Surrogate-model predictions

* SiGe, ordered as zinc blende (the real alloy is random), Co interstitial [+2]: ML-predicted r2SCAN migration barrier 0.6 eV
* 4H-SiC, substitutional Ni on the Si sublattice diffusing with a Si vacancy [+2]: estimated r2SCAN energy barrier for diffusion (excluding formation) 4.47 eV
* GeO2 (P42/mnm), strontium migration by the vacancy mechanism, rutile, on Ge's site, paired with a vacancy of Ge, charge -6: ML-estimated HSE06 long-range migration barrier 2.59 eV
* ZnTe, interstitial N atoms in charge state +1, zinc-blende: ML-predicted r2SCAN migration energy 0.78 eV
* WSe2, interstitial Ba atom in charge state +2, bulk 2H: surrogate HSE06 migration barrier 1.64 eV
* AlAs (F-43m), phosphorus migration by the vacancy mechanism, zinc-blende, on As's site, paired with a vacancy of As, charge +1: ML-r2SCAN migration barrier 2.5 eV
* SnO (P4/nmm), migration of interstitial As, tetragonal, charge +3: surrogate r2SCAN hopping barrier for long-range diffusion 1.15 eV
* InGaAs2 (P-4m2), Mn migration by the interstitial mechanism, ordered zinc-blende, charge 0: surrogate r2SCAN migration barrier 0.38 eV
* La2O3, mobile interstitial Si [+2], hexagonal: surrogate HSE06 migration barrier 1.42 eV
* HfO2 (Pca21), interstitially diffusing P in the +3 charge state, polar orthorhombic: surrogate r2SCAN migration enthalpy 1.46 eV
* Al2O3, Te_O with a neighbouring V_O in the +1 charge state, θ-phase: estimated r2SCAN long-range migration barrier 3.85 eV
* zinc-blende CdTe, N interstitial [-3]: ML-predicted HSE06 migration energy 1.39 eV
* MgO (Fm-3m), vacancy-assisted As on O sites (with V_O) in the +1 charge state, rock-salt: estimated HSE06 hopping barrier for long-range diffusion 3.33 eV
* AlN (P63mc), Hf interstitial carrying total charge +4, wurtzite: surrogate HSE06 migration barrier 2.01 eV